# Learned estimates of DFT results for possibly hypothetical materials (not calculations)

When TiCoGa in P-62m is calculated with ML-r²SCAN, the predicted energy band gap is 0.00 eV. We ran an ML model of a learned potential on amorphous Ge5Se4S91 and found that its mass per unit volume is 2.13 g/cm^3.